At the ML-r2SCAN level, a Ga6CdMg16PbAg8S32(110) slab (P-42m, No. 111) shows an E_surf of 0.6 J m-2.